Machine-learning estimates for materials that may not exist (not simulated directly).

Formula, Symmetry, Case, Functional, Remark, Result
Lu4AgTe3, R-3m, -, ML-r²SCAN+rVV10, -, bulk modulus 69 GPa
CoNi2W6, "R32, rhombohedral", -, ML-PBEsol with spin–orbit coupling, -, resistivity at 300 K 48 μΩ cm
F-43m BP(100) on Pnnm CrB4(001), -, -, ML-r²SCAN+rVV10, this method failed a lab check, work of separation 4.0 J/m²
Li2NbVSe4, "P-6m2, hexagonal", -, ML-DFT (r2SCAN), -, hole mass 1.4 m_e
"Se-Sb-Ge glass (43 at.% Sb and 9 at.% Ge, balance Se)", -, -, ML-r²SCAN+rVV10, a learned potential made the glass, density 5.3 g/cm³
Ti-Y-Ge-O glass (cation ratio Ti:Y:Ge = 78:13:9), -, -, ML-DFT (r2SCAN), a learned potential made the glass, formation energy -2.8 eV/atom
Sc5RuIr4(001) surface, "P4/mmm, tetragonal", -, ML-DFT-PBEsol, -, work function 3.5 eV
Al0.875Ga0.125As0.75P0.25/Al0.25Ga0.75As0.4375P0.5Sb0.0625 (substrate: In0.9375Al0.0625P(001)), -, -, ML-HSE06 with spin–orbit coupling, this method failed a lab check, electron barrier from the first layer into the second 0.1 eV
Li7In9Te7Se2S8, "Cc, monoclinic", carriers: holes, "ML-HSE06 with spin-orbit coupling where it matters, averaged at 300 K, over all directions", -, mean hole mass in HSE06 0.9 mₑ
Ir impurity in Al at T = 450 K, -, -, ML-DFT (r2SCAN), -, free energy of segregation to grain boundaries -0.6 eV
InGaAs (31.25% In)/InAlP (68.75% In) (substrate: GaSb(001)), -, -, ML-HSE06 with spin–orbit coupling, this method failed a lab check, electron barrier from the first layer into the second 0.7 eV
ZrSiS–1L-GaSe interface, -, -, ML-r²SCAN+rVV10 with HSE06 band edges, this method failed a lab check, electron barrier 1.5 eV
YPt3(110) (Pm-3m)/Sr2Nb2O7(010) (Cmc21) stack, -, -, ML-r²SCAN+rVV10, this method failed a lab check, work of separation 1.5 J/m²
V2B3 deposited on BeTe(001), -, -, ML-DFT (r2SCAN), -, interface energy 2.2 J/m²
LiPr3S3ICl3, "P-1, triclinic", -, ML-hybrid DFT (HSE06), -, electronic permittivity 4.5
amorphous Ni79Ge15Zr6 oxide, -, -, ML-r²SCAN+rVV10, a learned potential made the glass, formation energy -1.7 eV/atom
Mg2NiGeTe4, "C2, monoclinic", -, ML-DFT (r2SCAN), -, mean electron mass 0.7 electron masses
MgTiO3(0001) (R-3) deposited on KHgF3(100) (Pm-3m), -, -, ML-r²SCAN+rVV10 with HSE06 band edges, -, valence offset (film less substrate) -0.7 eV
Bi(0001)–1L-InSe interface, -, -, ML-r²SCAN+rVV10 with HSE06 band edges, this method failed a lab check, electron barrier 0.3 eV
K2Zn3CdSeS4(100) surface, "Ibam, orthorhombic", -, ML-DFT (r2SCAN), -, surface energy 0.4 J/m²
InSbSeS2, "P3m1, trigonal", substitutional Zr on the In site, ML-hybrid DFT (HSE06), further charges may be stable, transition level above valence band (+1/0) 1.3 eV
In0.25Ga0.75As0.1875Sb0.8125/HgZnTe (18.75% Hg) (substrate: GaAs(001)), -, -, ML-HSE06 with spin–orbit coupling, this method failed a lab check, hole barrier from the first layer into the second 0.6 eV
K2Cd2Te2Se(100) surface, "C2/m, monoclinic", from the bulk band edges, ML-r²SCAN+rVV10, -, ionization potential 4.0 eV
TaAgSe3, "Pnma, orthorhombic", "Se vacancy, defect formation energy minimized over growth conditions", ML-r²SCAN with HSE06 band edges, further charges may be stable, formation energy with Fermi level in mid gap 1.4 eV
La6Yb3P4S7, "I4/mmm, tetragonal", -, ML-r²SCAN+rVV10, -, energy of formation -2.2 eV per atom
Sr4Zr3TiO12, I4mm, "Sr migration by the interstitial mechanism, charge: 2, path: the easiest", ML-HSE06 on a learned potential's paths, -, migration barrier 0.6 eV
BaPtIn3, "Pnma, orthorhombic", -, ML-DFT (r2SCAN), -, plasma frequency 3.2 eV
Pr31O45(AlO3), P1, -, ML-r²SCANh, 4f levels left out, estimated band gap 4.9 eV
PdGe(111) (Pnma)/CoPt(001) (P4/mmm) stack, -, -, ML-r²SCAN+rVV10, this method failed a lab check, work of separation 3.5 J/m²
Eu3Ru2CuSi2, Cmcm, -, ML-DFT (r2SCAN), -, energy of formation -0.6 eV per atom
ZrAu2AsP, "P21/m, monoclinic", "As–Au antisite pair, charge: 0", ML-DFT (r2SCAN), -, energy to exchange two nearby atoms 1.5 eV
magnesium metagermanate (MgGeO3), "R-3, rhombohedral", "substitutional F on the O site, defect formation energy minimized over growth conditions", ML-r²SCAN with HSE06 band edges, further charges may be stable, formation energy with Fermi level in mid gap 0.4 eV